a-Si68As32 by ML-r2SCAN+D3 (remark: a learned potential made the glass) -> formation energy per atom -0.33 eV atom⁻¹
a-(Ga2O3)0.471(SiO2)0.529 by ML-DFT (r2SCAN) (remark: a learned potential made the glass) -> formation energy per atom -2.53 eV atom⁻¹
a-(SiO2)0.81(Y2O3)0.19 by ML-DFT (r2SCAN) (remark: a learned potential made the glass) -> formation energy per atom -3.19 eV atom⁻¹
amorphous 82SiO₂·9SrO·9TiO₂ by ML-DFT (r2SCAN) (remark: a learned potential made the glass) -> formation energy per atom -2.98 eV atom⁻¹
a-Ge23Si6Sb6Se8S57 by ML-r2SCAN+D3 (remark: a learned potential made the glass) -> formation energy per atom -0.32 eV atom⁻¹
a-Si0.86Al0.14O1.175N0.503 by ML-DFT (r2SCAN) (remark: a learned potential made the glass) -> formation energy per atom -2.28 eV atom⁻¹
a-Si0.68La0.19Ti0.13O1.582N0.216 by ML-DFT (r2SCAN) (remark: a learned potential made the glass) -> formation energy per atom -2.86 eV atom⁻¹
a-(SiO2)0.907(Ta2O5)0.093 by ML-DFT (r2SCAN) (remark: a learned potential made the glass) -> formation energy per atom -2.93 eV atom⁻¹
amorphous Mg80S20 oxynitride with 13% N by ML-DFT (r2SCAN) (remark: a learned potential made the glass) -> formation energy per atom -2.54 eV atom⁻¹
a-(SiO2)0.636(Al2O3)0.136(MgO)0.227 by ML-DFT (r2SCAN) (remark: a learned potential made the glass) -> formation energy per atom -2.96 eV atom⁻¹
amorphous Ge46As23Se16Te15 by ML-r2SCAN+D3 (remark: a learned potential made the glass) -> formation energy per atom 0.03 eV atom⁻¹
a-Si0.6Y0.4O1.116N0.456 by ML-DFT (r2SCAN) (remark: a learned potential made the glass) -> formation energy per atom -2.69 eV atom⁻¹
a-Ga19As45Se36 by ML-r2SCAN+D3 (remark: a learned potential made the glass) -> formation energy per atom -0.20 eV atom⁻¹
amorphous Si27S73 by ML-r2SCAN+D3 (remark: a learned potential made the glass) -> formation energy per atom -0.53 eV atom⁻¹
a-Si0.63La0.24Ti0.13O1.253N0.418 by ML-DFT (r2SCAN) (remark: a learned potential made the glass) -> formation energy per atom -2.64 eV atom⁻¹
a-Ga12Ge21As32S35 by ML-r2SCAN+D3 (remark: a learned potential made the glass) -> formation energy per atom -0.20 eV atom⁻¹
a-Si0.95Sc0.05O1.008N0.645 by ML-DFT (r2SCAN) (remark: a learned potential made the glass) -> formation energy per atom -2.12 eV atom⁻¹
a-B0.8Mg0.11Sr0.09O1.125N0.183 by ML-DFT (r2SCAN) (remark: a learned potential made the glass) -> formation energy per atom -2.49 eV atom⁻¹
a-Ge22As6Se57S15 by ML-r2SCAN+D3 (remark: a learned potential made the glass) -> formation energy per atom -0.14 eV atom⁻¹
amorphous Ge17As9S60Se14 by ML-r2SCAN+D3 (remark: a learned potential made the glass) -> formation energy per atom -0.13 eV atom⁻¹
amorphous Si70Al21Sc9 oxide by ML-DFT (r2SCAN) (remark: a learned potential made the glass) -> formation energy per atom -3.00 eV atom⁻¹
a-(Ta2O5)0.29(SiO2)0.483(Y2O3)0.09(TiO2)0.138 by ML-DFT (r2SCAN) (remark: a learned potential made the glass) -> formation energy per atom -3.05 eV atom⁻¹
a-As28Sb6Te58S8 by ML-r2SCAN+D3 (remark: a learned potential made the glass) -> formation energy per atom 0.08 eV atom⁻¹
a-Si0.8Ti0.13Ta0.07O1.857N0.119 by ML-DFT (r2SCAN) (remark: a learned potential made the glass) -> formation energy per atom -2.80 eV atom⁻¹